{"formula": "Ag1 Cd1 K2 Li1 S3", "sg": "#2", "case": "at 300 K", "xc": "ML-r2SCAN+rVV10", "κ-weighted median phonon relaxation time [ps]": 6.6}
{"formula": "Ge2 O1 Se1", "sg": "#160", "case": "at 300 K", "xc": "ML-r2SCAN+rVV10", "κ-weighted median phonon relaxation time [ps]": 6.7}
{"formula": "Mg1 S3 Zr1", "sg": "#11", "case": "at 300 K", "xc": "ML-r2SCAN+rVV10", "κ-weighted median phonon relaxation time [ps]": 10.7}
{"formula": "Ba1 O6 Te1 Zr1", "sg": "#149", "case": "at 300 K", "xc": "ML-r²SCAN", "κ-weighted median phonon relaxation time [ps]": 8.6}
{"formula": "Al2 Hg1 Mg7 S16", "sg": "#148", "case": "at 300 K", "xc": "ML-r²SCAN", "κ-weighted median phonon relaxation time [ps]": 8.9}
{"formula": "double perovskite Eu2HoTaO6", "case": "at 300 K", "xc": "ML-r²SCAN", "κ-weighted median phonon relaxation time [ps]": 14.3}
{"formula": "Ba3 Er2 Ge1 Se7", "sg": "#146", "case": "at 300 K", "xc": "ML-r2SCAN+rVV10", "κ-weighted median phonon relaxation time [ps]": 5.6}
{"formula": "Ac2 Bi1 O8 Ru1", "sg": "#2", "case": "at 300 K", "xc": "ML-r²SCAN", "κ-weighted median phonon relaxation time [ps]": 16.3}